Machine-learned estimates follow: all values approximate what the named method would give, and none is a calculation or measurement. Some random noise has been added.

For Y2SiO5(-111) (X2 oxyorthosilicate structure) coated with Au(001), with Cl at an areal density of 9.2 nm^-2 at the boundary (remark: this method failed a lab check: a work of adhesion's change between two substrates), ML-estimated r2SCAN+rVV10 gives the work of separation (relaxed, with the impurity staying on whichever surface gives the lower energy) as 1.2 J/m2.
In the ML-estimated r2SCAN description of Hf-ended orthorhombic perovskite-type SrHfO3(010) coated with Re(0001), with S at an areal density of 11.0 nm^-2 at the boundary (remark: not checked against measurements), the work of separation is 0.27 J/m2.
Estimated dopant segregation energy for one C atom in place of a host Si atom at the Si(110) face beneath a layer of PtGe2 (CaCl2 type) (remark: an idealized interface) (ML-estimated r2SCAN): -0.76 eV.
In the ML-estimated r2SCAN description of N on a host lattice site at the plane of contact between Lu3Si5 and Ge(111) (remark: an idealized interface), the segregation energy (dopant energy at the best interface site minus that inside the semiconductor) is -4.15 eV.
The value we adopt for the ML-estimated HSE06 neutral complex binding energy of a single Cu atom replacing Zr immediately neighbouring the Hf vacancy in Hf0.5Zr0.5O2 in hafnia's polar orthorhombic form, with Hf and Zr in alternate (001) planes is about -0.1 eV.
In the ML-estimated HSE06 description of the 1NN complex of In occupying one Sr site with Ge substituting for Ti in tetragonal SrTiO3, the defect-pair binding energy (all species neutral, positive for attraction) is 0.30 eV.
The ML-estimated HSE06 number for the pair binding energy (energy of the isolated neutral defects minus that of the neutral pair) of the nearest-neighbour configuration of the Cl-on-Ge substitution and interstitial Cr in germanium is 1.9 eV.
[ML-estimated r2SCAN] The bulk-to-interface segregation energy for substitutional Be on the Ge site at the Pt3Sn/Ge(001) interface (remark: an idealized interface) is -1.2 eV.
Question: For Cr at an interstitial site trapped by a dopant-vacancy complex of composition As2V in germanium, what is the interstitial detachment energy (cost of moving the added interstitial far from the cluster, all species neutral) in ML-estimated HSE06? Answer: 3.24 eV.
In the case of Pd(111) in contact with NbN(001) (rock salt structure) across an interface containing B at a coverage of 0.47 ML (remark: not checked against measurements), the impurity-modified work of separation from ML-estimated r2SCAN is about 1.8 J/m².
The pair stabilization energy (energy saved by combining two neutral defects into a neutral complex) that ML-estimated HSE06 assigns to one Na atom adsorbed on the sheet paired with a vacancy left by a missing Se atom at nearest-neighbour distance in monolayer MoSe2 is about 2.01 eV.
